Estimates for ideal, clean interfaces

cubic HfW2 (110)/fluorite-type NiSi2 (110)
functional: surrogate r²SCAN+rVV10
W_sep: 4.33 J/m2

δ-NbN (100)/L10 NbIr (101)
functional: surrogate r²SCAN+rVV10
W_sep: 2.98 J/m2

TaN (10-10) [P-6m2]/cubic Ar (100)
functional: surrogate r²SCAN+rVV10
remark: this method failed a lab check: work of separation
W_sep: 0.19 J/m2

cubic TmMg (100)/monoclinic Pt3Si (10-1)
functional: surrogate r²SCAN+rVV10
W_sep: 4.33 J/m2

P4/mmm MnPd(110) on P-6m2 ZrTe(10-10)
functional: surrogate r²SCAN+rVV10
W_sep: 1.38 J/m2

orthorhombic ScGe (111)/rhombohedral YOF (0001)
functional: surrogate r²SCAN+rVV10
remark: this method failed a lab check: work of separation
W_sep: 0.68 J/m2

δ-ZnCl2 (010)/zircon-type ZrSiO4 (110)
functional: surrogate r²SCAN+rVV10
W_sep: 0.72 J/m2

orthorhombic Cu3Sn (100)/cubic MgAg (111)
functional: surrogate r²SCAN+rVV10
W_sep: 1.84 J/m2

P4/mmm NbRu(101) on P4/mmm K2PdCl4(111)
functional: surrogate r²SCAN+rVV10
remark: this method failed a lab check: work of separation
W_sep: 1.96 J/m2

Mn5Si3-type Y5Si3 (0001)/fcc Al (100)
functional: surrogate r²SCAN+rVV10
W_sep: 2.3 J/m2

Cmcm SrSn(001) on P63/mmc Dy(0001)
functional: surrogate r²SCAN+rVV10
W_sep: 1.48 J/m2

monoclinic ZnWO4 (010)/fluorite ThO2 (111)
functional: surrogate r²SCAN+rVV10
W_sep: 0.78 J/m2

hexagonal YCu5 (10-10)/hexagonal Sm (0001)
functional: surrogate r²SCAN+rVV10
W_sep: 2.64 J/m2

D022 NbGa3 (101)/NaTl-type LiGa (110)
functional: surrogate r²SCAN+rVV10
W_sep: 2.11 J/m2

orthorhombic CaAg (001)/rhombohedral Bi2Se3 (0001)
functional: surrogate r²SCAN+rVV10
remark: this method failed a lab check: work of separation
W_sep: 1.48 J/m2

orthorhombic Mo2C (010)/tetragonal AgTaF6 (001)
functional: surrogate r²SCAN+rVV10
remark: this method failed a lab check: work of separation
W_sep: 1.61 J/m2

rhombohedral Ni3C (01-12)/AlB2-type YSi2 (11-20)
functional: surrogate r²SCAN+rVV10
W_sep: 3.74 J/m2

TaN (10-11) [P-6m2]/monoclinic Pt3Si (10-1)
functional: surrogate r²SCAN+rVV10
W_sep: 4.54 J/m2

tetragonal WSi2 (110)/cubic MgAl2O4 (111)
functional: surrogate r²SCAN+rVV10
remark: this method failed a lab check: work of separation
W_sep: 2.26 J/m2

orthorhombic YGe (001)/tetragonal SrMoO4 (001)
functional: surrogate r²SCAN+rVV10
remark: this method failed a lab check: work of separation
W_sep: 1.03 J/m2

orthorhombic Cu2SnTe3 (101)/orthorhombic Zr2Se (110)
functional: surrogate r²SCAN+rVV10
W_sep: 2.29 J/m2

hexagonal TaB2 (10-12)/cubic KBr (110)
functional: surrogate r²SCAN+rVV10
remark: this method failed a lab check: work of separation
W_sep: 1.01 J/m2

CuPd(110) on Mo2C(111) (ζ-Fe2N structure)
functional: surrogate r²SCAN+rVV10
remark: this method has passed no lab check, and failed one on pairs that react
W_sep: 3.53 J/m2

Zn (0001) deposited on Sn-ended CaSnO3 (010) (orthorhombic perovskite structure)
functional: surrogate r²SCAN+rVV10
remark: this method failed a lab check: a work of adhesion's change between two substrates
W_sep: 1.12 J/m2

P63/mmc PtSn(10-10) on P6/mmm BaAg5(11-21)
functional: surrogate r²SCAN+rVV10
W_sep: 1.56 J/m2

hexagonal NbN (10-10)/rhombohedral BaSnF6 (11-20)
functional: surrogate r²SCAN+rVV10
remark: this method failed a lab check: work of separation
W_sep: 0.51 J/m2

tetragonal ZnGeAs2 (110)/cubic ErAuSn (110)
functional: surrogate r²SCAN+rVV10
W_sep: 1.62 J/m2

orthorhombic ZnSb (100)/orthorhombic MoO3 (100)
functional: surrogate r²SCAN+rVV10
W_sep: 0.37 J/m2

monoclinic TiS3 (001)/pyrite-type PtAs2 (110)
functional: surrogate r²SCAN+rVV10
W_sep: 0.53 J/m2

Pd (111) deposited on ScB2 (10−11) (aluminium diboride structure)
functional: surrogate r²SCAN+rVV10
remark: this method has passed no lab check, and failed one on pairs that react
W_sep: 3.94 J/m2

α-Pa (110)/trigonal AlPO4 (0001)
functional: surrogate r²SCAN+rVV10
remark: this method failed a lab check: work of separation
W_sep: 2.45 J/m2

Fd-3m LaNi2(110) on I4/mmm TiH2(112)
functional: surrogate r²SCAN+rVV10
W_sep: 2.2 J/m2